Ga2 O23 Si8 Zn4 (Pbca, No. 61) / ML-r2SCAN meta-GGA / ε_inf: 2.63